Estimates, from a fitted model

# ML-estimated thermal expansion coefficient [10⁻⁶/K]; ML-estimated bulk modulus [gigapascals]; ML-estimated polycrystalline shear modulus [gigapascals]; ML-estimated melting temperature [kelvins]; ML-estimated thermal conductivity [W/(cm K)]
Ba4Tl2Cd4Sb4O5 = 17 52 25.2 1276 0.0109
Zr2Nb2BTe10 = 14 34.2 20.8 1381 0.0130
TbAg3Br6 = 27 23.3 7.4 737 0.00280
SrAl2Si2Te8 = 15 25.0 13.9 1040 0.0069
Sr2PtO4 (Pbam) = 12 123 56 1873 0.0280
Rb3Dy2GaSi2O10 = 12 88 44.6 1667 0.0157
Cr0.3Re0.7O2 (P4_2/mnm) = 5.4 241 111 1887 0.116
YScSi2Se7 = 10 41.3 19.5 1316 0.0124
Zr2Sb0.85N0.15P (P6_3/mmc) = 10 125 70 2058 0.107
Ta2MgPb3O9 = 7.2 111 62 1596 0.0146
Cd(SN)2 = 17 30.3 14.6 666 0.0222
TmV5O14 (C2/c) = 7.5 69 30.9 1246 0.0209
Ni0.5Co0.5Cr2O4 = 8 196 72 2136 0.059
zinc hydride = 23 23.2 15.6 417 0.0501
Al0.7O0.3 (Fm-3m) = 13 114 63 1373 0.243
In4Ti3S12 = 14 45.2 23.7 1197 0.0100
Cd0.75Sn0.25 (P6_3/mmc) = 30 49.7 8.6 478 0.59
B0.206Si1.854W = 7.6 232 179 2197 0.329
Na2S3 = 32 21.3 11.7 624 0.0168
Lu0.52Ho0.48PO4 = 6.0 157 68 1907 0.068
Ca4YBi3O10 = 11 67 35.6 1510 0.0137
Fe1.6Rh0.4 (Pm-3m) = 10 159 68 1632 0.414
Ba2PdHf2Se8 = 13 40.6 19.2 1420 0.0081
Sr3CaNiO6 = 13 119 63 1886 0.0196